These calculated values have been blurred a little, so none is exact.

For the change in electron Schottky barrier height for the arsenic dopant replacing silicon at site 1 of atomic plane 4 (coordinated by 4 Si) at the interface between silicon and amorphous Ti₀.₅₀Si₀.₅₀, wide sample 10, the approximate r2SCAN (VASP, relaxed) value is about -0.3 eV.
Approximate HSE06 + SOC change in electron Schottky barrier height for silicon contacted by amorphous Ti₀.₅₀Si₀.₅₀ (sample 20) with Sb in place of Si at site 1 of plane 1 (4 neighboring Si atoms): -0.3 eV.
Within approximate HSE06 + SOC, the change in electron Schottky barrier height for the amorphous Ti₀.₅₀Ge₀.₅₀ contact to Ge with As substituted for Ge at film site 12 (neighbours: 7 Ti, sample 2) comes to about -0.02 eV.
With approximate r2SCAN (VASP, relaxed), the change in electron Schottky barrier height for the B-for-Si substitution in layer 1 of wide a-Ti₀.₅₀Si₀.₅₀/Si interface sample 6 (site 5, NN: 1 Ti + 4 Si) is 0.03 eV.
The approximate HSE06 (VASP, unrelaxed) number for the change in electron Schottky barrier height of B substituting for Ge in plane 3 (site 3, 2 Ge and 2 Si neighbors) at the a-Ti₀.₅₀(Si,Ge)0.50/Si₀.₅Ge₀.₅ interface, sample 1 is 0.73 eV.
For silicon contacted by amorphous Ni₀.₅₀Si₀.₅₀ (sample 2) with Sn in place of Si at site 3 of plane 3 (4 neighboring Si atoms), we find the approximate HSE06 + SOC change in electron Schottky barrier height to be about 0.00 eV.
Approximate r2SCAN (VASP, relaxed, force limit: 0.01) predicts the change in electron Schottky barrier height for As for Si in plane 3 (site 1, with 3 Ge and 1 Si as neighbours) at a contact of amorphous Ti0.50(Si,Ge)0.50 on Si0.5Ge0.5, sample 7 to be -0.91 eV.
Going by approximate HSE06 + SOC, the change in electron Schottky barrier height for Se for Si in the film (site 3, with 6 Ti and 1 Si as neighbours) at a contact of amorphous Ti0.50Si0.50 on Si, wide sample 8 should be about 0.0 eV.
Approximate r2SCAN (VASP, relaxed, k points: 4) change in electron Schottky barrier height for As substituting for Ge in plane 3 (site 3, 1 Ge and 3 Si neighbors) at the a-Ti₀.₅₀(Si,Ge)0.50/Si₀.₅Ge₀.₅ interface, sample 11: about -1.15 eV.
For the change in electron Schottky barrier height of substitutional In on Si site 1 (2 Ge and 2 Si neighbors) in layer 4 of the a-Ti₀.₅₀(Si,Ge)0.50/Si₀.₅Ge₀.₅ interface (sample 17), approximate r2SCAN (VASP, relaxed, k points: 6, spin orbit: False) yields about 0.47 eV.
With approximate HSE06 + SOC, the change in electron Schottky barrier height for In-doped a-Ti₀.₅₀Si₀.₅₀/Si contact sample 19 (dopant on Si site 4, layer 2, coordination: 1 Ti + 4 Si) is about 0.3 eV.
Next is S-doped a-Ti₀.₅₀Si₀.₅₀/Si contact sample 11 (dopant on Si site 1, layer 2, coordination: 1 Ti + 4 Si), where approximate r2SCAN (Ansatz, unrelaxed) puts the change in electron Schottky barrier height at -0.06 eV.
Estimated change in electron Schottky barrier height for silicon contacted by amorphous Ti₀.₃₃Si₀.₆₇ (sample 4) with In in place of Si at site 3 of plane 2 (4 neighboring Si atoms) (approximate r2SCAN (VASP, relaxed, spin orbit: False)): about 0.4 eV.
The predicted change in electron Schottky barrier height for P for Si in plane 1 (site 1, with 1 Co and 3 Si as neighbours) at a contact of amorphous Co0.50Si0.50 on Si, sample 2, using approximate r2SCAN (VASP, relaxed, k points: 4), is about -0.26 eV.
